{"formula": "Na2Rh2Ga2B", "sg": "I4/mmm", "xc": "ML-r2SCAN", "predicted bandgap energy [eV]": 0.00}
{"formula": "Na11N4H", "sg": "P6_3mc", "xc": "ML-r2SCAN", "predicted bandgap energy [eV]": 0.34}
{"formula": "Y8P3NSe3", "sg": "R-3m", "xc": "ML-r2SCAN", "predicted bandgap energy [eV]": 0.00}
{"formula": "PdRhZr6", "sg": "Pm-3", "xc": "ML-r2SCAN", "predicted bandgap energy [eV]": 0.00}